# Surrogate-model predictions for materials that may not exist (not simulated directly)

amorphous SiO$_{2}$/HfO$_{2}$ interface with 3.6×10¹⁴ cations per cm² (50% Ga, 50% Y) added as an oxide layer; ML-r2SCAN (remark: a learned potential made the glass; this method failed a lab check; the HfO2 is largely crystalline); threshold voltage shift ΔV$_{th}$ -0.173 V
Tl/CdZnTe$_{2}$(001) Schottky contact; ML-r2SCAN; interfacial energy 0.15 J/m2
BaIn$_{2}$Zr$_{4}$ [I4$_{1}$/amd], paired In-on-Zr and Zr-on-In antisites, charge: 0; ML-r2SCAN; swap energy ΔE$_{swap}$ for two nearby atoms 0.97 eV
Nb$_{2}$BaRb$_{2}$O$_{7}$ [C2/m], V$_{\mathrm{O}}^{0}$, under oxygen-rich conditions; ML-r2SCAN; energy of formation 5.06 eV
AlU deposited on amorphous HfSiO$_{4}$; ML-r2SCAN (remark: a learned potential made the glass; this method failed a lab check); effective work function (EWF) 3.88 eV
amorphous SiO$_{2}$/HfO$_{2}$ with a mixed-oxide dipole layer (75% Lu, 25% In); ML-r2SCAN (remark: a learned potential made the glass; this method failed a lab check; the HfO2 is largely crystalline); threshold voltage shift ΔV$_{th}$ -0.193 V
(31-1) AuNb$_{2}$Ta$_{8}$ surface [C2/m]; ML-r2SCAN; work function 4.60 eV
Pt, single manganese impurity atom; ML-r2SCAN; enthalpy of solution from the pure element -2.15 eV
RhSb/F-terminated diamond(110) Schottky contact; ML-r2SCAN; interfacial energy -3.85 J/m2
CuAlTeS [I212121], at 300 K; ML-r2SCAN; κ$_{lat}$ without phonon-isotope scattering 4.2 W/(m K)
AlAs0.375P0.625/Ge on GaAs(001); ML-HSE06 + spin-orbit coupling (remark: this method failed a lab check); band offset VBM(first layer) − VBM(second layer) -1.42 eV
MgGeN$_{2}$ [R-3m]; ML-DD-RSH-CAM with spin-orbit coupling; predicted bandgap energy 4.28 eV
K4SeS3 [Cmmm]; ML-r²SCAN+rVV10; compression modulus 21.2 GPa
Cs6ZnS4 [P6_3mc]; ML-HSE06; predicted bandgap energy 2.84 eV
CuSi deposited on amorphous HfSiO$_{4}$; ML-r2SCAN (remark: a learned potential made the glass; this method failed a lab check); effective work function (EWF) 4.33 eV
HfCu$_{3}$O$_{3}$ [C2/c]; ML-r²SCAN+U; compression modulus 123 GPa